Properties predicted by machine learning for known or invented materials (not first-principles results).

formula & space group & case & theory & remark & result \\
\hline
V5Si3N & P63/mcm & - & ML-r2SCAN & - & bulk modulus 219 GPa \\
two-layer LaTe2S slab & - & - & ML-r²SCAN+rVV10 & this method failed a lab check & work of separation 0.38 J/m² \\
WB on 3C-SiC(110) & - & - & ML-r²SCAN with HSE06 band edges & this method failed a lab check & electron barrier 0.7 eV \\
film of P4/nmm NdOCl(001) on P2_1/c Ca3WO6(010) & - & - & ML-r²SCAN+rVV10 & this method failed a lab check & work of separation 1.0 J/m² \\
non-crystalline Ga–Si–P (6 at.% Ga, 11 at.% Si and 83 at.% P) & - & - & ML-r2SCAN & a learned potential made the glass & static dielectric constant 11 \\
InAlP2 & P-4m2 & interstitial Mg & an ML model of the study of a defect (r²SCAN, against HSE06's band edges) & further charges may be stable & defect's formation energy in mid-gap, under the growth that favours it 2.0 eV \\
PbTiO3/Y0.5La0.5LuO3 interface, (001) orientation, at the in-plane lattice constant of Ca0.5Pb0.5SnO3 & - & - & an ML model of a dielectric-dependent hybrid with spin–orbit coupling & this method failed a lab check & electron barrier from the first layer into the second 3.6 eV \\
P212121 As2O5(100) on Pna21 LaGaO3(110) & - & - & ML-r²SCAN+rVV10 with HSE06 band edges & - & valence offset (film less substrate) -1.5 eV \\
RbI3 & Pnma & interstitial C, in the growth that favours it most & ML-r²SCAN+rVV10 with HSE06 band edges & further charges may be stable & formation energy with Fermi level in mid gap 3.7 eV \\
LuVO4 & I4_1/a & vacancy-mediated Lu self-diffusion, ion charge: 3, path: the easiest & ML-r²SCAN on a learned potential's paths & - & migration barrier 2.9 eV \\
ordered GaAs0.25P0.75 & P-43m & interstitial Ne (Ne_{i}), under the most favorable growth conditions for the defect & ML-r²SCAN with HSE06 band edges & further charges may be stable & formation energy with Fermi level in mid gap 2.3 eV \\
NbVO5 & Pnma & (011) surface, from the bulk band edges & ML-r2SCAN & - & ionization energy 9.3 eV \\
CaFeIrSi2 & I-4m2 & neutral Fe vacancy, Fe-rich & ML-r2SCAN & - & formation energy 1.1 eV \\
two-layer CuTe2 slab & - & - & ML-r²SCAN+rVV10 & this method failed a lab check & work of separation 0.49 J/m² \\
Ca2Co5Si4 & Fmmm & - & ML-r2SCAN & - & plasma frequency 3.0 eV \\
Sr4Ca2Zn3 & P4/mmm & - & ML-r2SCAN & - & plasma energy in r2SCAN 3.4 eV \\
a-Ca0.6Si0.4O1.4/InAs stack & - & - & ML-r²SCAN with hybrid band edges & a learned potential made the glass; this method failed a lab check & electron barrier 3.9 eV \\
InGaP2(110) contacted by Nb5Si3 & - & - & ML-r²SCAN with HSE06 band edges & this method failed a lab check & electron barrier 0.8 eV \\
RuH & Pm-3m & - & ML-r2SCAN & - & mean linear thermal expansion at 300 K 8 ppm/K \\
BeSc2Te4 & Pnma & interstitial H (H_{i}) & an ML model of the study of a defect (r²SCAN+rVV10, against HSE06's band edges) & further charges may be stable & defect's formation energy in mid-gap, under the growth that favours it 1.7 eV \\
Ba2MgReAg4F22 & P1 & - & ML-HSE06 & - & estimated band gap 1.8 eV \\
Fr3La2Tl2HgBiTe8 & C2/m & - & ML-r²SCAN+rVV10 & - & hole mass 0.8 m_e \\
Na2Ca2Nb3PO13 & Cmcm & - & ML-r²SCAN+U & - & shear modulus 55 GPa \\
Li2ZnGeSe4 & Pna2_1 & - & ML-r²SCAN+rVV10 & - & shear modulus 17 GPa \\